Estimates, from a fitted model

# ML-estimated formation enthalpy [eV/atom]; ML-estimated coefficient of thermal conductivity [W/(m K)]
Ta₀.₉₈Zr₀.₀₂Al₃ -0.32, 10.7
NaTa3Te8 (Ibam) -0.47, 1.16
Cs4I2O -1.55, 0.474
Co₄In₁₃ -0.09, 4.79
Br₂Ag₃ -0.37, 0.460
Y₂Ge₅ -0.60, 13.5
WPbS₄ -0.50, 1.29
Dy₂LaI₂ (No. 139) -1.11, 6.1